ML estimates for known or invented materials

| Compound | Space group | Case | Functional | Remark | Result |
|---|---|---|---|---|---|
| SrHfO3/LaAl0.25Lu0.75O3 on BaSn0.75Ge0.25O3(001) | - | - | an ML model of a dielectric-dependent hybrid + spin-orbit coupling | this method failed a lab check | ΔE_v (SrHfO3 relative to LaAl0.25Lu0.75O3) -0.91 eV |
| (011) Hf1 Mg1 Sb2 surface | Pnnm | - | ML-r2SCAN | - | surface energy γ 0.65 J m-2 |
| Ge1 Ir1 O4 | C2/c | Ir–Ge antisite pair, charge: 0 | ML-r2SCAN | - | antisite pair formation energy (nearby sites) 1.63 eV |
| glassy AlInTeSe (atomic ratio Al:In:Te:Se = 34:15:27:24) | - | - | ML-r2SCAN | a learned potential made the glass | low-frequency dielectric constant 14.3 |
| K2LiP | P63/mmc | - | ML-r2SCAN+rVV10 | - | effective mass (holes) 3.13 mₑ |
| InAs1−xSbx (x = 0.0625)/AlxGa1−xSb (x = 0.6875) heterojunction grown on InP(110) | - | - | ML-HSE06 + spin-orbit coupling | this method failed a lab check | ΔE_c (Al0.6875Ga0.3125Sb relative to InAs0.9375Sb0.0625) 0.86 eV |
| a-Si0.9Nd0.1O1.67N0.19 gate dielectric on 4H-SiC | - | - | ML-r2SCAN with hybrid band edges | a learned potential made the glass; this method failed a lab check; 4f levels left out | conduction band offset (barrier for electrons) 2.61 eV |
| NdMg2(100) (Fd-3m) on a LaAlO3(10-14) (R-3c) substrate | - | - | ML-r2SCAN+rVV10 with HSE06 band edges | this method failed a lab check; 4f levels left out | electron injection barrier 0.84 eV |